Values estimated by a neural network for known or invented materials (not calculations).

With ML-DFT-r2SCAN, we obtain for orthorhombic ordered Cs0.5K0.5CdP(010) (Cmcm, No. 63) an E_vac − E_VBM of 1.76 eV.